formula, symmetry, case, method, remark, result
WAg2Se4 homobilayer, -, -, ML-r2SCAN+rVV10, this method failed a lab check, work of adhesion 0.28 J m-2
Ca2MgRhO6, C2/m, (10-1) surface, ML-r2SCAN, -, VBM depth below vacuum 6.0 eV